Formula & Theory & Valence band offset E$_v$(film) − E$_v$(substrate) [eV] \\
\hline
P41212 SiO2(100) on I41/amd YPO4(100) & ML-r2SCAN+rVV10 with HSE06 band edges & -0.12 \\